Machine-learning estimates, not calculations

When H at an interstitial site paired with Cu at an interstitial site in monoclinic HfO₂ in P2₁/c is calculated with ML-HSE06, the binding energy (energy released on pairing) for Cuᵢ[+] + Hᵢ[+] → (Cuᵢ-Hᵢ)[2+] is 0.02 eV.